* amorphous Si0.9Sc0.1O0.78N0.78 on 4H-SiC: ML-r²SCAN with hybrid band edges (remark: a learned potential made the glass; this method failed a lab check) conduction-edge offset (barrier for electrons) 2.08 eV
* Zr0.9B0.1O1.95 deposited on GaN: ML-r²SCAN with hybrid band edges (remark: a learned potential made the glass; this method failed a lab check) conduction-edge offset (barrier for electrons) 1.45 eV
* Ba0.8Ga0.2O0.8N0.2 deposited on InAs: ML-r²SCAN with hybrid band edges (remark: a learned potential made the glass; this method failed a lab check) conduction-edge offset (barrier for electrons) 1.86 eV
* amorphous Si0.9Mg0.1O1.9 on GaAs: ML-r²SCAN with hybrid band edges (remark: a learned potential made the glass; this method failed a lab check) conduction-edge offset (barrier for electrons) 3.68 eV
* Ga0.9Al0.1O1.5 deposited on single-layer MoS2: ML-r²SCAN with hybrid band edges (remark: a learned potential made the glass; this method failed a lab check) conduction-edge offset (barrier for electrons) 0.32 eV
* In2Si2O7 deposited on single-layer MoS2: ML-r²SCAN with hybrid band edges (remark: a learned potential made the glass; this method failed a lab check) conduction-edge offset (barrier for electrons) 0.30 eV
* Si0.7Ga0.3O0.74N0.74 deposited on single-layer MoS2: ML-r²SCAN with hybrid band edges (remark: a learned potential made the glass; this method failed a lab check) conduction-edge offset (barrier for electrons) 1.63 eV
* Hf0.8Mg0.2O1.1N0.47 deposited on single-layer WS2: ML-r²SCAN with hybrid band edges (remark: a learned potential made the glass; this method failed a lab check) conduction-edge offset (barrier for electrons) 1.90 eV
* TiO2 deposited on AlGaAs2: ML-r²SCAN with hybrid band edges (remark: a learned potential made the glass; this method failed a lab check) conduction-edge offset (barrier for electrons) -0.16 eV
* ScxSi1−xO2 (x = 0.7) deposited on GaN: ML-r²SCAN with hybrid band edges (remark: a learned potential made the glass; this method failed a lab check) conduction-edge offset (barrier for electrons) 2.63 eV
* Ge0.9B0.1O0.78N0.78 deposited on 4H-SiC: ML-r²SCAN with hybrid band edges (remark: a learned potential made the glass; this method failed a lab check) conduction-edge offset (barrier for electrons) -0.07 eV
* Ga0.6Sr0.4O1.3 deposited on GaN: ML-r²SCAN with hybrid band edges (remark: a learned potential made the glass; this method failed a lab check) conduction-edge offset (barrier for electrons) 1.01 eV
* Tb2O3 deposited on single-layer WS2: ML-r²SCAN with hybrid band edges (remark: a learned potential made the glass; this method failed a lab check; 4f levels left out) conduction-edge offset (barrier for electrons) 2.91 eV
* Zr0.8Ta0.2O2.1 deposited on single-layer WSe2: ML-r²SCAN with hybrid band edges (remark: a learned potential made the glass; this method failed a lab check) conduction-edge offset (barrier for electrons) 0.85 eV
* Zr0.9Er0.1O1.95 deposited on GaN: ML-r²SCAN with hybrid band edges (remark: a learned potential made the glass; this method failed a lab check; 4f levels left out) conduction-edge offset (barrier for electrons) 1.33 eV
* amorphous Ge2In2O7 on Si: ML-r²SCAN with hybrid band edges (remark: a learned potential made the glass; this method failed a lab check) conduction-edge offset (barrier for electrons) -0.88 eV
* Lu2O3 deposited on SiGe: ML-r²SCAN with hybrid band edges (remark: a learned potential made the glass; this method failed a lab check) conduction-edge offset (barrier for electrons) 2.07 eV
* Si0.9B0.1O0.43N1.01 deposited on GaN: ML-r²SCAN with hybrid band edges (remark: a learned potential made the glass; this method failed a lab check) conduction-edge offset (barrier for electrons) 2.76 eV
* amorphous Tm0.6Hf0.4O1.7 on Ge: ML-r²SCAN with hybrid band edges (remark: a learned potential made the glass; this method failed a lab check; 4f levels left out) conduction-edge offset (barrier for electrons) 2.80 eV
* Tm0.8Sc0.2O1.5 deposited on GaN: ML-r²SCAN with hybrid band edges (remark: a learned potential made the glass; this method failed a lab check; 4f levels left out) conduction-edge offset (barrier for electrons) 1.46 eV
* Nd2O3 deposited on AlGaAs2: ML-r²SCAN with hybrid band edges (remark: a learned potential made the glass; this method failed a lab check; 4f levels left out) conduction-edge offset (barrier for electrons) 1.02 eV
* Sc0.7Al0.3O1.5 deposited on 4H-SiC: ML-r²SCAN with hybrid band edges (remark: a learned potential made the glass; this method failed a lab check) conduction-edge offset (barrier for electrons) 0.89 eV
* NbO1.52N0.65 deposited on single-layer MoS2: ML-r²SCAN with hybrid band edges (remark: a learned potential made the glass; this method failed a lab check) conduction-edge offset (barrier for electrons) 0.10 eV
* Al0.8Er0.2O1.5 deposited on 4H-SiC: ML-r²SCAN with hybrid band edges (remark: a learned potential made the glass; this method failed a lab check; 4f levels left out) conduction-edge offset (barrier for electrons) 0.90 eV